Fm-3m Pt(111) on Fm-3m Cs2ZrCl6(110), fit 2 was studied in ML-r²SCAN+rVV10 with HSE06 band edges (remark: this method failed a lab check), where its ΦBn equals 1.57 eV.
Within ML-r²SCAN+rVV10 with HSE06 band edges, Fd-3m ZrW2(111) on P63/mmc MoTe2(0001), fit 2 (remark: this method failed a lab check) is found to have a ΦBn of 0.45 eV.
P6/mmm ZrB2(10-11) on P63mc ScN(10-10), fit 3 was studied in ML-r²SCAN+rVV10 with HSE06 band edges (remark: this method failed a lab check), where its ΦBn equals 1.03 eV.
Within ML-r²SCAN+rVV10 with HSE06 band edges, the cubic HfW₂(110)/tetragonal PrOI(001) contact (remark: this method failed a lab check; 4f levels left out) is found to have a ΦBn of 0.85 eV.
the trigonal PtSe₂(0001)/rhombohedral LiRhO₂(0001) contact was studied in ML-r²SCAN+rVV10 with HSE06 band edges (remark: this method failed a lab check), where its ΦBn equals 2.20 eV.
the bcc Nb(110)/cubic ScF₃(100) contact, coincidence cell 3 was studied in ML-r²SCAN+rVV10 with HSE06 band edges (remark: this method failed a lab check), where its ΦBn equals 1.98 eV.
Within ML-r²SCAN+rVV10 with HSE06 band edges, P-3m1 PtTe2(0001) on P21/c Pb2O3(100) (remark: this method failed a lab check) is found to have a ΦBn of 0.49 eV.
Within ML-r²SCAN+rVV10 with HSE06 band edges, the tetragonal TiAlN₂(001) [rock salt (100)]/tetragonal Sr₂TiO₄(001) contact, coincidence cell 2 (remark: this method failed a lab check) is found to have a ΦBn of -0.05 eV.
the Heusler Co₂FeSi(110)/cubic CaO(100) contact was studied in ML-r²SCAN+rVV10 with HSE06 band edges (remark: this method failed a lab check), where its ΦBn equals 2.49 eV.
Within ML-r²SCAN+rVV10 with HSE06 band edges, the orthorhombic ScGe(010)/monoclinic Gd₃BiO₃(100) contact (remark: this method failed a lab check; 4f levels left out) is found to have a ΦBn of 0.81 eV.
Pbcn V2C(010) on Immm Sr2PdO3(001) was studied in ML-r²SCAN+rVV10 with HSE06 band edges (remark: this method failed a lab check), where its ΦBn equals 0.44 eV.
Within ML-r²SCAN+rVV10 with HSE06 band edges, the fcc Ag(110)/cubic SrTiO₃(100) contact (remark: this method failed a lab check) is found to have a ΦBn of 0.21 eV.
the cubic Sc₃InN(110)/orthorhombic Ag₂GeO₃(001) contact was studied in ML-r²SCAN+rVV10 with HSE06 band edges (remark: this method failed a lab check), where its ΦBn equals -0.04 eV.
Within ML-r²SCAN+rVV10 with HSE06 band edges, the L12 CuAu₃(111)/cubic InSb(110) contact (remark: this method failed a lab check) is found to have a ΦBn of -0.22 eV.
the monoclinic NbAs₂(001)/monazite NdPO₄(010) contact was studied in ML-r²SCAN+rVV10 with HSE06 band edges (remark: this method failed a lab check; 4f levels left out), where its ΦBn equals 2.67 eV.
Within ML-r²SCAN+rVV10 with HSE06 band edges, the L12 CuAu₃(111)/trigonal SrZn₂As₂(0001) contact (remark: this method failed a lab check) is found to have a ΦBn of 0.74 eV.
Within ML-r²SCAN+rVV10 with HSE06 band edges, the orthorhombic Ni₂Ge(001)/cubic GaP(111)A contact, coincidence cell 3 (remark: this method failed a lab check) is found to have a ΦBn of 1.35 eV.
Pnnm CuSe2(010) on Fm-3m AgBr(100) was studied in ML-r²SCAN+rVV10 with HSE06 band edges (remark: this method failed a lab check), where its ΦBn equals 1.54 eV.
Within ML-r²SCAN+rVV10 with HSE06 band edges, the cubic Ca(100)/cubic GaN(100) contact, coincidence cell 2 (remark: this method failed a lab check) is found to have a ΦBn of 0.88 eV.
Within ML-r²SCAN+rVV10 with HSE06 band edges, the cubic RuAl(110)/perovskite LaLuO₃(001) contact (remark: this method failed a lab check) is found to have a ΦBn of 3.24 eV.
Fm-3m Cu(100) on P-3m1 La2O2S(0001) was studied in ML-r²SCAN+rVV10 with HSE06 band edges (remark: this method failed a lab check), where its ΦBn equals 1.40 eV.
Within ML-r²SCAN+rVV10 with HSE06 band edges, the cubic ThN(100)/4H SiC(112̄0) contact (remark: this method failed a lab check) is found to have a ΦBn of 1.84 eV.
the orthorhombic PtGe₂(010)/rhombohedral RbLaSe₂(101̄1) contact was studied in ML-r²SCAN+rVV10 with HSE06 band edges (remark: this method failed a lab check), where its ΦBn equals 1.00 eV.
Within ML-r²SCAN+rVV10 with HSE06 band edges, the tetragonal TaP(001)/monoclinic LaVO₄(010) contact (remark: this method failed a lab check) is found to have a ΦBn of 0.79 eV.